beryllium selenide (space group P6₂22) | ML-r2SCAN+rVV10 | κL (avg., isotopically pure, 300 K, r2SCAN-BTE) 30 W/(m·K)
AlRhTe₃ (space group P3̄1m), 300 K | ML-r2SCAN+rVV10 | κL (isotopically pure) 11 W/(m·K)
Ba₄AlAsO₈ (space group Pc), temperature: 300 | ML-r2SCAN | κL (avg., isotopically pure, 300 K, r2SCAN-BTE) 0.9 W/(m·K)
CuCrHfO₄ (space group Imma), 300 K | ML-r2SCAN | κL (isotopically pure) 4 W/(m·K)
Y₂RhSbO₇ (space group Imma), 300 K | ML-r2SCAN | κL (isotopically pure) 7 W/(m·K)
nickel manganite (space group Cm), 300 K | ML-r2SCAN | κL (isotopically pure) 12 W/(m·K)
KSiAsTe (space group P2₁/c) | ML-r2SCAN+rVV10 | κL (avg., isotopically pure, 300 K, r2SCAN-BTE) 0.7 W/(m·K)
Ba₃Ce₂O₇ (space group I4/mmm), 300 K | ML-r2SCAN | κL (isotopically pure) 1.9 W/(m·K)
RbInAl2SnP4 (space group R3m) | ML-r2SCAN+rVV10 | κL (avg., isotopically pure, 300 K, r2SCAN-BTE) 9 W/(m·K)
Zn₃BeTe₄ (space group I4̄2m) | ML-r2SCAN | κL (avg., isotopically pure, 300 K, r2SCAN-BTE) 16 W/(m·K)
FrCo5O10 (space group P21), at 300 K | ML-r2SCAN+U | κL (isotopically pure) 17 W/(m·K)
Cu₆Cd₃SnGe₂S₁₂ (space group I4̄2m), 300 K | ML-r2SCAN+rVV10 | κL (isotopically pure) 4 W/(m·K)
CdCrIO₆ (space group P312), 300 K | ML-r2SCAN+U | κL (isotopically pure) 9 W/(m·K)
MgP₂ (space group P2₁/c), 300 K | ML-r2SCAN | κL (isotopically pure) 11 W/(m·K)
Ba2SrAl2N4 (space group Pnna), at 300 K | ML-r2SCAN | κL (isotopically pure) 4 W/(m·K)
Cu₂MgZrO₄ (space group P6₃mc), 300 K | ML-r2SCAN+U | κL (isotopically pure) 8 W/(m·K)